* amorphous Si39Sb31Zn30 oxide: ML-r2SCAN+rVV10 (remark: a learned potential made the glass) Young's modulus E 72 GPa
* ordered Mg2.5Zn0.5Sb2 in Pm, no. 6, Zn on the Sb site: an ML model of the study of a defect (r2SCAN+rVV10, against HSE06's band edges) (remark: further charges may be stable) defect formation energy E_f (EF at midgap, most favorable chemical potentials) 1.70 eV
* PbSnO3/KTa0.75Nb0.25O3 (substrate: KTa0.25Nb0.75O3(001)): an ML model of a dielectric-dependent hybrid + spin-orbit coupling (remark: this method failed a lab check) valence band offset (PbSnO3 relative to KTa0.75Nb0.25O3) 0.54 eV
* Fe in Pt at 550 K: ML-r2SCAN Gibbs energy of GB segregation 0.08 eV
* Ti5AlSb3 in Cmcm: ML-r2SCAN E_f -0.55 eV per atom
* Ca0.5Pb0.5Zr0.5Hf0.5O3/SrHfO3 (substrate: LaAlO3(001)): an ML model of a dielectric-dependent hybrid + spin-orbit coupling (remark: this method failed a lab check) valence band offset (Ca0.5Pb0.5Zr0.5Hf0.5O3 relative to SrHfO3) 1.60 eV
* LiH(100) grown on Y2GeO5(110): ML-r2SCAN+rVV10 (remark: this method failed a lab check) work per unit area to separate the interface into two free surfaces 0.81 J/m^2
* Nb(110) on InTaO4(010) (wolframite structure): ML-r2SCAN+rVV10 with HSE06 band edges electron Schottky barrier 1.15 eV
* ordered Ba1.5Sr0.5ZnWO6 in P1, no. 1: ML-r2SCAN total (electronic + ionic) dielectric constant 31.8
* amorphous Hf55W45 oxynitride with 41% N: ML-r2SCAN with HSE06's shift (remark: a learned potential made the glass; this method failed a lab check) estimated optical band gap Eg from the Tauc plot 3.09 eV
* (110) LiCaRhH6 surface in F-43m, no. 216: ML-r2SCAN γ_surf 0.55 J/m^2
* (001) LiSrFeF6 surface in P2_1/c, no. 14, from the bulk band edges: ML-r2SCAN ionization potential (IP) 7.83 eV
* (111) Sb2TiGe surface in Fm-3m, no. 225: ML-r2SCAN work function 4.55 eV
* (001) Ta4AlB surface in P4/mcc, no. 124: ML-r2SCAN γ_surf 2.83 J/m^2
* Fm-3m Co2FeSi(111) on Im-3 IrP3(110): ML-r2SCAN+rVV10 with HSE06 band edges (remark: this method failed a lab check) electron Schottky barrier 1.04 eV
* TlRh(SI4)2 in P-3m1, no. 164: ML-r2SCAN electron band mass 0.65 mₑ
* Ca2Ru3O8 in C2/m, no. 12: ML-r2SCAN+U αV/3 at 300 K 6.1 ppm/°C
* CuZnTe4 in P2/c, no. 13: ML-r2SCAN (remark: without LO-TO splitting) highest optical phonon frequency at Γ 197 cm^-1
* Ag6SeF12 in R-3, no. 148: ML-r2SCAN Drude plasma energy ħΩ_p 0.67 eV
* Sc3GeS2 in C2/m: ML-r2SCAN Drude plasma energy ħΩ_p 4.04 eV
* LaBi8B7O24 in P6_3, no. 173: ML-r2SCAN shear modulus G 40.8 GPa
* amorphous SiO2-Ta2O5-Y2O3-Sc2O3 (molar ratio 62.1:25.5:9:3.4): ML-HSE06 (remark: a learned potential made the glass) estimated electronic band gap taking tail states into account 5.10 eV
* Ga6AgAl8 in R-3: ML-r2SCAN Drude plasma energy ħΩ_p 6.78 eV
* BaV2SnO8 in P-3, no. 147: ML-r2SCAN (remark: without LO-TO splitting) highest optical phonon frequency at Γ 976 cm^-1
* Y5Hf4Bi15O16 in C2/m, no. 12: ML-r2SCAN Drude plasma energy ħΩ_p 3.38 eV
* C8H7KO2S in P2_1/c, no. 14: ML-r2SCAN+rVV10 shear modulus G 6.4 GPa
* CaYMn2GaAs4 in P1: ML-r2SCAN, quasi-harmonic to first order mean linear thermal expansion coefficient at 300 K from r2SCAN 12.4 ppm/°C
* Ge4Si5O18 in C2/c, no. 15: ML-r2SCAN high-frequency dielectric constant ε∞ 2.49
* CaPb3 on a CdS(0001) substrate: ML-r2SCAN with HSE06 band edges (remark: this method failed a lab check) electron Schottky barrier -0.18 eV
* Ni2Ga2Al in P-3m1: ML-r2SCAN B0 147 GPa
* amorphous ZrO2-Y2O3-HfO2-SiO2 (molar ratio 46:14.9:23:16.1): ML-r2SCAN+rVV10 (remark: a learned potential made the glass) volumetric mass density 5.84 g/cm^3
* NbAlSb in Pa-3, no. 205: ML-r2SCAN+rVV10 Drude plasma energy ħΩ_p 3.11 eV